Learned estimates of DFT results (not calculations):

amorphous Si60B15Sr15Ti10 oxide by ML-r²SCAN with HSE06's shift (remark: a learned potential made the glass; this method failed a lab check) => estimated Tauc gap 4.7 eV
NiTi8O18 (C2/m) by ML-r²SCAN (remark: without LO-TO splitting) => top optical phonon 842 cm⁻¹
P42/nmc ZrO2(101) on Pnnm FeSe2(010) by ML-r²SCAN+rVV10 with HSE06 band edges => valence offset (film less substrate) -3.0 eV
glassy Al0.41Si0.3Ti0.29Ox by an ML model of a learned potential => density 2.9 g/cm³
Rb2AcNpSe4 (P2/m) by ML-r²SCAN+rVV10 => mean electron mass 0.6 electron masses
Sr3CaNi2 (10-10) (P3m1) by an ML model of the study of adsorption in HSE06 (starting from r²SCAN's structures) => adsorption energy of H by HSE06 -0.7 eV
K2Tl3PuO6 (Fddd), for T = 300 K by ML-r²SCAN => isotopically pure lattice thermal conductivity 1.0 W/(m K)
ReAu11Bi6Sb12Se6 (10-11) (P-3) by ML-r²SCAN => adsorption energy of F by r2SCAN -0.5 eV
CrRu on top of amorphous HfO2 by ML-r²SCAN (remark: a learned potential made the glass) => unrelaxed work of separation 2.6 J/m²
Ga2SiSe (I-42d), Co interstitial by an ML model of the study of a defect (r²SCAN, against HSE06's band edges) (remark: further charges may be stable) => defect's formation energy in mid-gap, under the growth that favours it 2.7 eV
Cu2CdSiTe4 (I-42m), Cu-site Tm by ML-r²SCAN+rVV10 with HSE06 band edges (remark: further charges may be stable; 4f levels left out) => transition level above valence band (+1/0) 0.9 eV
Sn(100) deposited on rock salt-type NaF(110) by ML-r²SCAN+rVV10 (remark: this method failed a lab check) => work of separation 0.4 J/m²
Ni3PdPt4 (P3m1) by ML-r²SCAN+rVV10 => bulk modulus 234 GPa
crystalline TiZrC2 on top of amorphous ZrO2, interfacial oxygen 7 nm⁻² by ML-r²SCAN (remark: a learned potential made the glass) => unrelaxed work of separation 3.3 J/m²
TiIr on a GaAs(110) substrate by ML-r²SCAN with HSE06 band edges (remark: this method failed a lab check) => electron barrier 0.5 eV
YSeS (C2/m) by ML-r²SCAN (remark: without LO-TO splitting) => top optical phonon 300 cm⁻¹
lanthanum oxide (P-421c), O diffusion via vacancies, ion charge: -2, path: the easiest by ML-r²SCAN on a learned potential's paths => migration barrier 0.5 eV
glassy Si–Sb–S (25 at.% Si, 14 at.% Sb and 61 at.% S) by ML-r²SCAN+D3 (remark: a learned potential made the glass) => formation energy -0.5 eV/atom
TaY on top of amorphous SiO2 by ML-r²SCAN (remark: a learned potential made the glass) => unrelaxed work of separation 3.0 J/m²
amorphous Si89Ta11 oxide by ML-r²SCAN (remark: a learned potential made the glass) => formation energy -2.9 eV/atom
I41/amd HfSiO4(101) on an I-42d MgSnP2(100) substrate by ML-r²SCAN+rVV10 (remark: this method failed a lab check) => work of separation 1.1 J/m²
Cs17Na7Te3As8 (P1) by ML-r²SCAN+rVV10 => estimated band gap 0.6 eV
glassy In–Ge–Te–Se (4 at.% In, 21 at.% Ge, 19 at.% Te and 56 at.% Se) by ML-r²SCAN with HSE06's shift (remark: a learned potential made the glass; this method failed a lab check) => estimated Tauc gap 1.3 eV
amorphous Au0.7P0.3O1.8/SiGe3 by ML-r²SCAN with hybrid band edges (remark: a learned potential made the glass; this method failed a lab check) => electron barrier 1.2 eV